Estimates from a network trained on simulations for real and hypothetical materials (not calculations).

Calculations on NiMoCaGe2 [I-4m2, No. 119] with ML-r²SCAN yield a g(E_F) of 0.507 per eV per atom. With ML-r²SCAN, we obtain for Sc2IrNi [P2_1/m, No. 11] a g(E_F) of 0.522 per eV per atom. Calculations on AuPd6Ta [P4/mmm, No. 123] with ML-r²SCAN yield a g(E_F) of 0.464 per eV per atom. With ML-r²SCAN, we obtain for AlIrMg2 [Cmcm, No. 63] a g(E_F) of 0.363 per eV per atom. With ML-r²SCAN, we obtain for ZnNb23Sr6 [Fm-3m, No. 225] a g(E_F) of 1.01 per eV per atom. Calculations on Mo6Re3Zn2Ti12Ta8 [P-1, No. 2] with ML-r²SCAN yield a g(E_F) of 0.93 per eV per atom. With ML-r²SCAN, we obtain for Th2LaSi6 [P6/mmm, No. 191] a g(E_F) of 0.591 per eV per atom. With ML-r²SCAN, we obtain for Bi6Mn2La3SbO24 [P-6, No. 174] a g(E_F) of 0.164 per eV per atom.